ML-DFT (r2SCAN) predicts that ScNbIr2Sn2 (space group No. 2) has a minimum lattice thermal conductivity of 0.722 W/(m K).